- Pr4Ga2O9 (P21/c): ML-HSE (remark: 4f levels left out) estimated band gap E_g 5.2 eV
- Au4SeS3I2Cl2 (Pm, monoclinic): ML-HSE estimated band gap E_g 1.0 eV
- PaO2(OH)·3H2O (P-1, triclinic): ML-HSE estimated band gap E_g 5.2 eV
- NaBiSiO5 (Pnma, orthorhombic): ML-HSE06+D3 estimated band gap E_g 2.7 eV